Estimated by a model fitted to DFT

With estimated r²SCAN+rVV10, we obtain for P63/mmc Ta3AlC2(0001) on P-3m1 SrMg2Bi2(0001) (remark: this method failed a lab check: work of separation) an ideal work of separation (W$_{sep}$) of 2 J/m².

Calculations on Im-3m W(100) on I4/mcm Zr2Si(001) with estimated r²SCAN+rVV10 yield an ideal work of separation (W$_{sep}$) of 5.2 J/m².

Calculations on Pm-3m YMg(100) on Fm-3m TbN(100) with estimated r²SCAN+rVV10 (remark: this method failed a lab check: work of separation) yield an ideal work of separation (W$_{sep}$) of 2.1 J/m².

With estimated r²SCAN+rVV10, we obtain for I4/mcm Hf2Si(211) on R3m MoS2(0001) (remark: this method failed a lab check: work of separation) an ideal work of separation (W$_{sep}$) of 1.2 J/m².

Calculations on I4/mmm ZrAl3(001) on P63/mmc Hf(0001) with estimated r²SCAN+rVV10 yield an ideal work of separation (W$_{sep}$) of 4 J/m².

With estimated r²SCAN+rVV10, we obtain for a Nb$_4$O$_5$(100)/HgF$_2$(110) stack (remark: this method failed a lab check: work of separation) an ideal work of separation (W$_{sep}$) of 4.6 J/m².

With estimated r²SCAN+rVV10, we obtain for a MnPt(101)/NaLuS$_2$(0001) stack (remark: this method failed a lab check: work of separation) an ideal work of separation (W$_{sep}$) of 0.4 J/m².

Calculations on a CoSn(0001)/CdTe(111)A stack with estimated r²SCAN+rVV10 (remark: this method failed a lab check: work of separation) yield an ideal work of separation (W$_{sep}$) of 1.5 J/m².

Calculations on I4/mmm Gd2BiO2(103) on R-3m LaCuO2(01-12) with estimated r²SCAN+rVV10 (remark: this method failed a lab check: work of separation) yield an ideal work of separation (W$_{sep}$) of 1 J/m².

With estimated r²SCAN+rVV10, we obtain for a Pb(111)/RbTmS$_2$(0001) stack (remark: this method failed a lab check: work of separation) an ideal work of separation (W$_{sep}$) of 0.2 J/m².

With estimated r²SCAN+rVV10, we obtain for a Ni$_3$Sn$_4$(100)/NiSb(10$\bar{1}$0) stack an ideal work of separation (W$_{sep}$) of 2.5 J/m².

With estimated r²SCAN+rVV10, we obtain for I-42d CdSiAs2(101) on F-43m TiNiSn(110) an ideal work of separation (W$_{sep}$) of 1.8 J/m².

Calculations on a ZnAs(010)/BaMg$_2$Sb$_2$(10$\bar{1}$1) stack with estimated r²SCAN+rVV10 yield an ideal work of separation (W$_{sep}$) of 0.8 J/m².

Calculations on I-42d CuInSe2(101) on P42/mnm MgH2(110) with estimated r²SCAN+rVV10 yield an ideal work of separation (W$_{sep}$) of 0.9 J/m².

Calculations on an Os(0001)/ThSiO$_4$(100) stack with estimated r²SCAN+rVV10 (remark: this method failed a lab check: work of separation) yield an ideal work of separation (W$_{sep}$) of 1.4 J/m².

Calculations on a Ni$_3$S$_2$(10$\bar{1}$1)/Ra(100) stack with estimated r²SCAN+rVV10 yield an ideal work of separation (W$_{sep}$) of 1.4 J/m².

Calculations on a Sb(01$\bar{1}$5)/CaO(100) stack with estimated r²SCAN+rVV10 (remark: this method failed a lab check: work of separation) yield an ideal work of separation (W$_{sep}$) of 0.4 J/m².

With estimated r²SCAN+rVV10, we obtain for a KZnF$_3$(110)/SiO$_2$(100) [I$\bar{4}$2d] stack an ideal work of separation (W$_{sep}$) of 2.1 J/m².

Calculations on a TbTe(100)/InGaN$_2$(110) [wurtzite (10-10)] stack with estimated r²SCAN+rVV10 (remark: this method failed a lab check: work of separation) yield an ideal work of separation (W$_{sep}$) of 1.4 J/m².

With estimated r²SCAN+rVV10, we obtain for an Al(100)/ZnIn$_2$Te$_4$(100) stack (remark: this method failed a lab check: work of separation) an ideal work of separation (W$_{sep}$) of 0.5 J/m².

With estimated r²SCAN+rVV10, we obtain for Pnma Ca2GeO4(100) on P-6m2 InSe(0001) an ideal work of separation (W$_{sep}$) of 0.3 J/m².

With estimated r²SCAN+rVV10, we obtain for a TiN(100)/AgCl(100) stack (remark: this method failed a lab check: work of separation) an ideal work of separation (W$_{sep}$) of 1 J/m².

With estimated r²SCAN+rVV10, we obtain for the interface between Pb(111) and PtCoO$_2$(01$\bar{1}$2) (remark: this method has passed no lab check, and failed one on pairs that react) a separation work of 1.3 J/m².

With estimated r²SCAN+rVV10, we obtain for a LaRh$_2$(110)/Ba$_3$In$_2$O$_6$(001) stack (remark: this method failed a lab check: work of separation) an ideal work of separation (W$_{sep}$) of 1.4 J/m².